Output of a DFT surrogate for known or invented materials (not first-principles results):

ML-r2SCAN run on ordered Zr0.75Ti0.25C in R-3m, neutral C vacancy defect, C-rich finished: ΔE_f = 0.56 eV
ML-r2SCAN run on VFe2Si in Fm-3m, neutral Fe vacancy defect, Fe-rich finished: ΔE_f = 0.78 eV